Output of a DFT surrogate:

Compound & Symmetry & Case & Theory & Remark & Result \\
\hline
CdZnTe$_2$(001) contacted by Tm & - & - & ML-DFT (r2SCAN) & - & interface energy -1.80 J/m^2 \\
CrSe2 & C2/m & - & ML-r2SCAN+rVV10 & - & estimated band gap 0.00 eV \\
hexagonal VB$_2$(10$\bar{1}$1) on tetragonal BPO$_4$(100) & - & - & ML-r2SCAN+rVV10 & this method failed a lab check & work of separation (WoS) 0.29 J/m^2 \\
BaGa2O4 & P21/c & (10-1) surface, from the bulk band edges & ML-DFT (r2SCAN) & - & E$_{vac}$ − E$_{VBM}$ 6.57 eV \\
DyCoB (1$\bar{1}$2) surface & P$\bar{1}$ & - & ML-DFT (r2SCAN) & - & ΔE_H* (r2SCAN) -1.05 eV \\
β-Ga$_2$O$_3$/β-(Al$_{0.75}$Ga$_{0.25}$)$_2$O$_3$ heterostructure on a (001) β-Ga$_2$O$_3$ substrate & - & - & an ML model of a dielectric-dependent hybrid with spin–orbit coupling & this method failed a lab check & conduction-band edge of the second layer above that of the first layer 1.26 eV \\
La$_2$SiO$_5$($\bar{1}$01)/Rh(111) interface & - & - & ML-r2SCAN+rVV10 with HSE06 band edges & - & Schottky barrier height for electrons 3.21 eV \\
In2Te3 & Cc & O on Te's site, in the growth that favours it most & ML-r2SCAN+rVV10 with HSE06 band edges & further charges may be stable & ΔH$_f$ (E$_F$ = E$_{VBM}$ + E$_g$/2) 1.01 eV \\
trigonal IrGe$_4$(0001) contact to orthorhombic CaSO$_4$(001) & - & - & ML-r2SCAN+rVV10 with HSE06 band edges & this method failed a lab check & Schottky barrier height for electrons 3.73 eV \\
Bi$_2$ScO$_4$I & P4/mmm & - & ML-r2SCANh & - & optical permittivity ε$_{opt}$ 6.06 \\
Nb$_2$In$_4$P$_2$O$_{15}$ & P4bm & O diffusion via vacancies, ion charge: -2, path: the easiest & ML-HSE06 on a learned potential's paths & - & diffusion barrier 0.76 eV \\
Cu$_7$N & Fm$\bar{3}$m & $\mathrm{Cu_{i}}$ migration, path: the easiest & ML-r2SCAN on a learned potential's paths & - & diffusion barrier 0.32 eV \\